Properties predicted by machine learning for real and hypothetical materials (not simulated directly):

1. monoclinic AgBi2RuO6 in P2_1/c: ML-r2SCAN shifted to the HSE06 gap birefringence value (Δn) at λ = 589 nm 0.69
2. orthorhombic ordered CaSe0.8S0.2 in Immm: ML-r2SCAN+rVV10 universal anisotropy factor AU 0.34